A fitted model's guesses (not calculations).

Sc8FeAl2 (C2/m)
functional: ML-r2SCAN
unscreened plasma energy of free electrons: 1.80 eV

monoclinic Ce2PuTl3AgS8 (Pm), at 300 K
functional: ML-r2SCAN+rVV10
median lifetime (heat carriers): 4.2 ps

triclinic Sr3FeRh3F21 (P-1)
functional: ML-r2SCAN+U
elastic constant (C33): 79 GPa

La8Pd3Au (P4/mmm)
functional: ML-r2SCAN
least unscreened plasma energy over polarisations: 2.61 eV